# ML estimates for possibly hypothetical materials (not simulated directly)

When a (31-2)-oriented Sr8ZnHO7F5 surface in P-1 is calculated with ML-DFT-r2SCAN, the surface formation energy is 0.52 J/m².
We ran ML-DFT-r2SCAN on the (010) surface of Ag2HgSiS4 in Pmn21 and found that its surface formation energy is 0.17 J/m².
When a (10-11)-oriented Cu3Te8 surface in R-3 is calculated with ML-r²SCAN+rVV10, the surface formation energy is 0.40 J/m².
When a (112)-oriented Cu7MgSn8Te16 surface in I-4 is calculated with ML-DFT-r2SCAN, the surface formation energy is 0.27 J/m².
We ran ML-r²SCAN+U on the (40-3) surface of ZnNi4O5 in C2/m and found that its surface formation energy is 1.10 J/m².
We ran ML-DFT-r2SCAN on a (101)-oriented Rh5Ga4Ge surface in P4/mmm and found that its surface formation energy is 1.28 J/m².
When the (130) surface of Y3Ni2Ga9 in Immm is calculated with ML-DFT-r2SCAN, the surface formation energy is 1.20 J/m².
We ran ML-DFT-r2SCAN on a (010)-oriented Cs3TbF6 surface in P21/c and found that its surface formation energy is 0.24 J/m².
When a (110)-oriented RePTe surface in Pmn21 is calculated with ML-r²SCAN+rVV10, the surface formation energy is 1.06 J/m².
When a (01-18)-oriented Al3Si2 surface in R-3c is calculated with ML-DFT-r2SCAN, the surface formation energy is 0.87 J/m².
When the (321) surface of Ta5CoSn2 in I4/mcm is calculated with ML-DFT-r2SCAN, the surface formation energy is 2.01 J/m².
We ran ML-DFT-r2SCAN on a (331)-oriented spinel CdSc2Se4 surface and found that its surface formation energy is 0.66 J/m².
We ran ML-DFT-r2SCAN on a (110)-oriented Sc2ZrPd3 surface in Immm and found that its surface formation energy is 1.41 J/m².
When a (311)-oriented Li2CuGe surface in F-43m is calculated with ML-DFT-r2SCAN, the surface formation energy is 0.95 J/m².
When the (001) surface of Ti12Rh8Au5 in I4/mmm is calculated with ML-DFT-r2SCAN, the surface formation energy is 0.97 J/m².
When a (20-1)-oriented Mg4Al4Co3Ni surface in C2/m is calculated with ML-DFT-r2SCAN, the surface formation energy is 1.29 J/m².